Machine-learning estimates, not calculations

sphalerite (ZnS), C_i-O_i pair | estimated HSE06 (remark: shallow levels aren't counted) | ε(0/-2) − E_V 2.38 eV
zinc blende InP (space group F-43m, cubic), complex formed by a Ga substitutional on P and an interstitial vanadium atom | ML-estimated HSE06 (remark: shallow levels aren't counted) | transition level above valence band (+3/+2) 0.06 eV
2H-MoS2 (space group P63/mmc), Ga on Mo's site next to a vacancy of Mo | estimated HSE06 (remark: shallow levels aren't counted) | ε(-2/-3) above the valence band maximum 0.87 eV
diamond (C), Si on the C sublattice next to a single Sn atom replacing C | ML-HSE06 (remark: shallow levels aren't counted) | thermodynamic charge transition level (+2/+1) from the valence band 0.2 eV